Wherever a method is named below, the value is a machine-learned estimate of what it would give, not a calculation or measurement. Some random noise has been added.

In this work, the segregation energy (negative when the best interface site is more stable than a site inside the semiconductor) for HfRu on Si(100) with an interstitial tantalum atom at the interface (remark: an idealized interface) at the ML-estimated r2SCAN level is -2.25 eV.
Based on ML-estimated r2SCAN, the interfacial work of separation for a film of Al(111) on ZrSi(210) (FeB structure) with oxygen at 1/2 monolayer coverage at the interface (remark: not checked against measurements) is estimated at 1.2 J m⁻².
The ML-estimated r2SCAN+rVV10 number for the relaxed film-substrate work of separation of HfO2(-111) (baddeleyite structure) coated with TiAl(101), with an amount of hydrogen equivalent to 2/3 ML at the boundary (remark: this method failed a lab check: a work of adhesion's change between two substrates) is 0.7 J m⁻².
For the complex formed by a Re atom occupying a Si lattice site and a Ge vacancy in zinc-blende Si0.5Ge0.5 (modeled as an ordered alloy), ML-estimated HSE06 gives the binding energy (positive if they attract) (between neutral defects) as 2.6 eV.
